Machine-learning estimates, not calculations

Crystal	Method	Remark	Result
ferroelectric orthorhombic zirconia (100)/potassium tetrafluoroaluminate (001) junction	estimated r²SCAN+rVV10	-	interface separation energy 0.25 J/m²
BaAg5 (10-10)/rhenium (0001) junction	estimated r²SCAN+rVV10	-	interface separation energy 2.48 J/m²
P63/mmc Be(10-10) on P-3m1 Hf2N2S(01-11)	estimated r²SCAN+rVV10	this method failed a lab check: work of separation	interface separation energy 1.48 J/m²
lead (001)–Al-ended vanadium aluminum carbide (0001) interface	estimated r²SCAN+rVV10	this method has passed no lab check, and failed one on pairs that react	work of interfacial separation per unit area 1.38 J/m²
VFeSb (100)/tetragonal barium titanate (100) junction	estimated r²SCAN+rVV10	-	interface separation energy 1.67 J/m²
AgMg (110)–divanadium carbide (111) interface	estimated r²SCAN+rVV10	this method has passed no lab check, and failed one on pairs that react	work of interfacial separation per unit area 2.35 J/m²
hafnium (0001)–barium tungstate (101) interface	estimated r²SCAN+rVV10	this method failed a lab check: a work of adhesion's change between two substrates	work of interfacial separation per unit area 0.89 J/m²
platinum ditelluride (0001)/barium hexafluoronickelate(IV) (11-20) junction	estimated r²SCAN+rVV10	this method failed a lab check: work of separation	interface separation energy 0.54 J/m²
Fm-3m Co2MnSn(110) on Fm-3m YSe(100)	estimated r²SCAN+rVV10	-	interface separation energy 1.86 J/m²
molybdenum (100)/thallium iodide (010) junction	estimated r²SCAN+rVV10	this method failed a lab check: work of separation	interface separation energy 1.38 J/m²
Nb3B2 (110)/HfPdSn (110) junction	estimated r²SCAN+rVV10	this method failed a lab check: work of separation	interface separation energy 4.03 J/m²
niobium-tin (100)/copper (111) junction	estimated r²SCAN+rVV10	-	interface separation energy 3.12 J/m²
calcium (111)–dimolybdenum boride (101) interface	estimated r²SCAN+rVV10	this method has passed no lab check, and failed one on pairs that react	work of interfacial separation per unit area 2.48 J/m²
Cu2SnTe3 (010)/strontium metasilicate (100) junction	estimated r²SCAN+rVV10	this method failed a lab check: work of separation	interface separation energy 0.52 J/m²
terbium monotelluride (100)/Y5Si3 (10-10) junction	estimated r²SCAN+rVV10	-	interface separation energy 1.44 J/m²
I4/mmm Pt2Si(101) on Pna21 BeSiN2(010)	estimated r²SCAN+rVV10	this method failed a lab check: work of separation	interface separation energy 1.77 J/m²